Q: What does ML-r2SCAN give for Nd2SbAlO6 (space group P2_1/c)?
A: The V/N is 12.5 A^3/atom.

Task: estimate the ML-r²SCAN+rVV10 result for non-crystalline MgO–La2O3–TiO2 (65.5 mol% MgO, 13 mol% La2O3, 21.5 mol% TiO2) (remark: a learned potential made the glass).
Answer: mean bond length ⟨d⟩ 2.155 angstrom

Task: estimate the ML-r²SCAN + spin-orbit coupling result for NaTl(CN)4 (space group I4_1/a).
Answer: spin-splitting coefficient α_CB 0.0000 eV Å

Task: estimate the ML-r2SCAN result for ordered Ga0.5Al0.5F3 (space group R32).
Answer: largest electromechanical coupling k_t² 0.62 %

Task: estimate the ML-r²SCAN + spin-orbit coupling result for LiTl2In3F12 (space group C2).
Answer: VB spin-splitting coefficient α 0.0745 eV Å

Q: What does ML-r²SCAN+rVV10 give for Au13S (space group Cmcm)?
A: The elastic modulus (E) is 51 GPa.

Q: What does ML-r2SCAN give for Ni3Ga7 (space group P-6m2)?
A: The shear wave velocity is 2.74 km s⁻¹.

Q: What does ML-r2SCAN give for Ho4RhCd (space group F-43m)?
A: The optical dielectric constant (real part, 633 nm) is 2.0.